Neither calculated nor measured, every value below is a machine-learned model's estimate of what the named method would find. Some random noise has been added.

Method: ML-estimated HSE06; property: capture energy (drop in energy on adding one neutral interstitial to the neutral cluster); structure: silicon containing interstitial Ta attached to a single Sn2V defect; value: 2.3 eV.
For the neutral-pair binding energy (positive when the pair is more stable than its separate neutral parts) for silicon with the N_i defect sitting right next to vanadium at a site normally held by Si, the ML-estimated HSE06 value is 2.9 eV.
We report the ML-estimated HSE06 total cluster binding energy for a cluster of two Be and two Ga substituted next to a vacancy in germanium (remark: all defects neutral) as about 2.3 eV.
For a single Be3BV defect in germanium, the vacancy-dopant cluster binding energy (amount by which the neutral cluster lies below all its isolated neutral parts) expected from ML-estimated HSE06 is about 1.87 eV.
Turning to a cluster of one S and three Sn substituted next to a vacancy in Si (Fd-3m), the ML-estimated HSE06 overall cluster binding energy (all species neutral, positive when more stable than the fully separated parts) amounts to about 4.96 eV.
Within ML-estimated HSE06, the neutral-pair binding energy for a substitutional Ag atom immediately neighbouring Pd occupying one Si site in silicon comes to about 0.3 eV.
With ML-estimated HSE06, the binding energy for SiGe, ordered as zinc blende (the real alloy is random) with the Zr_Ge substitutional defect sitting right next to the Cd_Ge substitutional defect (remark: all defects neutral) is about 1.1 eV.
Within ML-estimated HSE06, the interstitial trapping energy for a single Ta interstitial held at a vacant site bordered by two Bi in substitutional positions in silicon (remark: all defects neutral) comes to 2.05 eV.
For the neutral-pair binding energy of a complex of S on a host lattice site and an extra Pt atom between lattice sites at nearest-neighbour separation in germanium, ML-estimated HSE06 yields about 1.4 eV.
With the ML-estimated HSE06 functional, the pair dissociation energy (energy needed to split the neutral pair into isolated neutral defects) for Br substituting for Ge and Al on the Si sublattice side by side in SiGe works out to 2.2 eV.
Density functional theory with ML-estimated HSE06 puts the capture energy (drop in energy on adding one neutral interstitial to the neutral cluster) for the Li_i defect bound to the vacancy-centred Zn2V cluster in Ge (Fd-3m) at 1.7 eV.
For the Re-on-Ge substitution and substitutional P side by side in germanium, the defect binding energy (pair and separate parts all uncharged, positive means bound) expected from ML-estimated HSE06 is about 1.71 eV.
The value we adopt for the ML-estimated HSE06 total cluster binding energy of a complex of one vacancy and three Te and one Sn on adjoining lattice sites in silicon (remark: all defects neutral) is 8.76 eV.
Within ML-estimated HSE06, the defect-pair binding energy (all species neutral, positive for attraction) for O at a site normally held by Si and Br substituting for Ge side by side in SiGe, ordered as zinc blende (the real alloy is random) comes to 2.66 eV.
The predicted association energy (energy released on pairing, with all species neutral) for the Ta-on-Ge substitution next to C at a site normally held by Ge in Ge, using ML-estimated HSE06, is about 1.4 eV.
Next is Si (Fd-3m) containing an interstitial Ag atom and B on the Si sublattice as nearest neighbours, where ML-estimated HSE06 puts the neutral complex binding energy at about 1.6 eV.
